Surrogate-model predictions

| compound | method | remark | result |
|---|---|---|---|
| Pt2Ge3(001) with a Nb(100) overlayer | surrogate r²SCAN+rVV10 | - | work per unit area to separate the interface into two free surfaces 3.91 J/m2 |
| CdTe(111)B with a Fe4N(111) overlayer | surrogate r²SCAN+rVV10 | this method failed a lab check: work of separation | work per unit area to separate the interface into two free surfaces 1.93 J/m2 |
| RbNdSe2(10-14) with a TiO2(100) (P42/mnm) overlayer | surrogate r²SCAN+rVV10 | - | work per unit area to separate the interface into two free surfaces 0.69 J/m2 |
| Ta3AlC2(0001) with a CrO2(101) overlayer | surrogate r²SCAN+rVV10 | - | work per unit area to separate the interface into two free surfaces 4.11 J/m2 |
| CoAl(110) with a Be(0001) overlayer | surrogate r²SCAN+rVV10 | - | work per unit area to separate the interface into two free surfaces 3.92 J/m2 |
| Sr3BiN(110) with a MgIn2S4(100) overlayer | surrogate r²SCAN+rVV10 | - | work per unit area to separate the interface into two free surfaces 1.38 J/m2 |
| HfB2(10-11) with a Ni3N(0001) overlayer | surrogate r²SCAN+rVV10 | - | work per unit area to separate the interface into two free surfaces 4.62 J/m2 |
| SnO2(100) with a Pt2Ge3(100) overlayer | surrogate r²SCAN+rVV10 | this method failed a lab check: work of separation | work per unit area to separate the interface into two free surfaces 1.36 J/m2 |
| PtSn(10-11) with an Ir(111) overlayer | surrogate r²SCAN+rVV10 | - | work per unit area to separate the interface into two free surfaces 3.19 J/m2 |
| LiAlSi(100) with a Na3As(0001) overlayer | surrogate r²SCAN+rVV10 | - | work per unit area to separate the interface into two free surfaces 1.29 J/m2 |
| Rb2TeCl6(111) with a hexagonal YSi2(11-20) overlayer | surrogate r²SCAN+rVV10 | this method failed a lab check: work of separation | work per unit area to separate the interface into two free surfaces 0.59 J/m2 |
| CsAu(100) with a Cr(110) overlayer | surrogate r²SCAN+rVV10 | this method failed a lab check: work of separation | work per unit area to separate the interface into two free surfaces 1.47 J/m2 |
| CuTe(001) with a Ti5Si3(10-10) overlayer | surrogate r²SCAN+rVV10 | - | work per unit area to separate the interface into two free surfaces 1.94 J/m2 |
| P63/mmc Ti3Al(0001) on Pnnm CuSe2(010) | surrogate r²SCAN+rVV10 | - | work per unit area to separate the interface into two free surfaces 3.21 J/m2 |
| I41/amd TaBO4(110) on C2/m Al2O3(100) | surrogate r²SCAN+rVV10 | - | work per unit area to separate the interface into two free surfaces 0.9 J/m2 |
| Ni(111) on WO3(001) (monoclinic tungsten trioxide structure) | surrogate r²SCAN+rVV10 | this method failed a lab check: a work of adhesion's change between two substrates | reversible work per unit area to separate the interface into two free surfaces 0.95 J/m2 |
| Ti3InN(100) with a NiB(110) overlayer | surrogate r²SCAN+rVV10 | - | work per unit area to separate the interface into two free surfaces 4.3 J/m2 |
| Te2SO7(010) with a Ni2In3(01-11) overlayer | surrogate r²SCAN+rVV10 | this method failed a lab check: work of separation | work per unit area to separate the interface into two free surfaces 0.33 J/m2 |
| Sr4P2O(101) with a V2B3(010) overlayer | surrogate r²SCAN+rVV10 | this method failed a lab check: work of separation | work per unit area to separate the interface into two free surfaces 1.44 J/m2 |
| Pt(100) with a hexagonal NbN(10-12) overlayer | surrogate r²SCAN+rVV10 | - | work per unit area to separate the interface into two free surfaces 5.49 J/m2 |
| Au(110) with a Pd(100) overlayer | surrogate r²SCAN+rVV10 | - | work per unit area to separate the interface into two free surfaces 2.81 J/m2 |
| Fm-3m Th(110) on P4/nmm CaHCl(001) | surrogate r²SCAN+rVV10 | this method failed a lab check: work of separation | work per unit area to separate the interface into two free surfaces 0.33 J/m2 |
| Rh(001) on In2O3(11−20) (corundum structure) | surrogate r²SCAN+rVV10 | this method failed a lab check: a work of adhesion's change between two substrates | reversible work per unit area to separate the interface into two free surfaces 2 J/m2 |
| TmAu(110) with a Nb(100) overlayer | surrogate r²SCAN+rVV10 | - | work per unit area to separate the interface into two free surfaces 2.88 J/m2 |
| P-62m TaN(11-20) on I41/amd Mo2N(001) | surrogate r²SCAN+rVV10 | - | work per unit area to separate the interface into two free surfaces 3.77 J/m2 |
| AlN(10-10) with a Nb3Te(110) overlayer | surrogate r²SCAN+rVV10 | this method failed a lab check: work of separation | work per unit area to separate the interface into two free surfaces 2.73 J/m2 |
| ZrRu(100) with a CoSi(100) overlayer | surrogate r²SCAN+rVV10 | - | work per unit area to separate the interface into two free surfaces 4.03 J/m2 |
| MgAu(110) with a HfRu(100) overlayer | surrogate r²SCAN+rVV10 | - | work per unit area to separate the interface into two free surfaces 3.14 J/m2 |
| TiAl(101) on top of Sn-terminated orthorhombic perovskite-structured CaSnO3(010) | surrogate r²SCAN+rVV10 | this method failed a lab check: a work of adhesion's change between two substrates | reversible work per unit area to separate the interface into two free surfaces 3.62 J/m2 |
| InTaO4(110) with a Lu2WO6(001) overlayer | surrogate r²SCAN+rVV10 | - | work per unit area to separate the interface into two free surfaces 2.66 J/m2 |
| Cu(111) on top of rock salt-structured VN(001) | surrogate r²SCAN+rVV10 | this method has passed no lab check, and failed one on pairs that react | reversible work per unit area to separate the interface into two free surfaces 1.83 J/m2 |
| WC(11-20) with an YNi2(111) overlayer | surrogate r²SCAN+rVV10 | - | work per unit area to separate the interface into two free surfaces 4.05 J/m2 |